# A fitted model's guesses (not calculations)

ScRu2Al10 (space group Cmcm) / ML-r²SCAN / stiffness matrix element C11: 228 GPa
WMoS4 (space group P-3m1), Fe on Mo's site / ML-r²SCAN+rVV10 with HSE06 band edges (remark: further charges may be stable) / (0/-) thermodynamic transition level below the conduction band edge: 0.7 eV
Cs2MgEuBi2 (space group P-4m2, #115) / ML-r²SCAN+rVV10 shifted to the HSE06 gap / direct absorption onset at α = 1 μm⁻¹: 1.3 eV
Al2GeTe (space group I-42d, #122), In_Al / ML-r²SCAN, against HSE06's band edges / min(E_T − E_V, E_C − E_T) for the deepest defect level: 0.32 eV
ZrCu2Ge2 (space group I4/mmm, #139) / ML-r²SCAN / λ × ρ_0: 19 ×10⁻¹⁶ Ω m²
Ba6Ni2Au (space group P-31m, #162) / ML-r²SCAN+rVV10 / L*: 74
I41/amd TiO2(112) on Fm-3m ScN(100) / ML-r²SCAN+rVV10 / interface dipole: 1.4 eV
ordered MgAl4.2Ga2.8 (space group P3, #143) / ML-r²SCAN / Poisson ratio (ν): 0.35
Mg5In5Ni4Pd6 (space group Cmmm, #65) / ML-r²SCAN / transverse speed of sound: 2.2 km s⁻¹
GaSn4Se8 (space group F-43m, #216), neutral V_Ga, Ga-rich / ML-r²SCAN / formation energy before relaxation: 2.1 eV
orthorhombic BiTaO4 / ML-r²SCAN / total infrared intensity: 9371 km/mol
BaRaU2Br6F6 (space group Pmn21, #31) / ML-r²SCAN+rVV10 / energy distance to the next-lowest conduction band with the same spin orientation: 0.0 eV